Estimates for ideal, clean interfaces

ML-predicted r²SCAN+rVV10 run on rhombohedral LaCuO3 (01-12)/bcc Mo (110) finished: work of separation = 5.8 J/m²
ML-predicted r²SCAN+rVV10 run on orthorhombic Cu3Sn (001)/tetragonal Fe2B (101) finished: work of separation = 2.61 J/m²